Surrogate-model predictions

## zinc-blende GaSb, vacancy-assisted Cd on Ga sites (with V_Ga) [+2]
estimated r2SCAN results
migration energy: 1.59 eV

## SiC (P63mc), interstitial S atoms in the -2 charge state, 4H
estimated r2SCAN results
activation energy for migration: 1.57 eV

## Si3N4, C interstitial, q = 0, β-phase
ML-predicted r2SCAN results
rate-limiting migration barrier: 1.13 eV

## wurtzite ZnO, Y on Zn moving with a neighbouring V_Zn [-1]
estimated r2SCAN results
migration barrier: 1.27 eV

## YF3, -1 state of I(i), orthorhombic
ML-estimated r2SCAN results
migration barrier: 0.87 eV

## wurtzite AlN, Al-site Ni with an adjacent Al vacancy [-2]
ML-estimated r2SCAN results
hopping barrier for long-range diffusion: 2.46 eV

## HfO2 (Pca21), Fe migration by the interstitial mechanism, polar orthorhombic, charge +3
ML-r2SCAN results
migration barrier: 2.91 eV

## zinc-blende ZnSe, diffusing C interstitials with charge +2
ML-r2SCAN results
migration energy: 0.79 eV

## rutile SnO2, Mn_i in the 0 charge state
ML-r2SCAN results
energy barrier for diffusion (excluding formation): 0.37 eV

## Ag (Fm-3m), vanadium migration by the vacancy mechanism, fcc, on Ag's site, paired with a vacancy of Ag
ML-predicted r²SCAN results
migration barrier: 0.61 eV

## GaAs (F-43m), Hf on interstitial sites in the 0 charge state, zinc-blende
ML-estimated r2SCAN results
migration barrier: 1.76 eV

## InGaAs2 (P-4m2), fluorine hopping via vacancies, ordered zinc-blende, on As's site, paired with a vacancy of As, charge +1
ML-predicted HSE06 results
migration barrier: 2.45 eV

## Sc2O3 (Ia-3), Br migration by the interstitial mechanism, bixbyite, charge -1
estimated r2SCAN results
migration enthalpy: 1.66 eV

## rutile TiO2, substitutional Se on the O sublattice diffusing with a O vacancy [0]
surrogate r2SCAN results
hopping barrier for long-range diffusion: 2.36 eV

## GaP (F-43m), migration of interstitial antimony, zinc-blende, charge +1
estimated r2SCAN results
hopping barrier for long-range diffusion: 0.83 eV

## hcp Ru, F_Ru + V_Ru complex
ML-estimated r2SCAN results
migration barrier: 1.46 eV

## bulk hexagonal BN, Sr atom at an interstitial site in the +2 charge state
ML-r2SCAN results
migration barrier: 0.48 eV

## monoclinic ZrO2, mobile interstitial Cu, q = 0
ML-r2SCAN results
migration energy: 1.81 eV

## Cu2O (Pn-3m), mobile interstitial Hf with charge +3, cuprite
estimated HSE06 results
diffusion barrier: 0.88 eV

## germanium, interstitially diffusing Cd carrying total charge 0
ML-estimated r2SCAN results
long-range migration barrier: 0.8 eV

## Si2N2O, Mn atom at an interstitial site, q = +1, orthorhombic
estimated r2SCAN results
long-range migration barrier: 0.37 eV

## fluorite CaF2, Hf on interstitial sites in charge state +4
surrogate r2SCAN results
rate-limiting migration barrier: 2.91 eV

## NiSi2 (Fm-3m), Ag_Ni + V_Ni complex, fluorite-type
ML-estimated r2SCAN results
migration energy: 3.57 eV

## MgO (Fm-3m), migration of interstitial C, rock-salt, charge -2
ML-predicted r2SCAN results
long-range migration barrier: 2.16 eV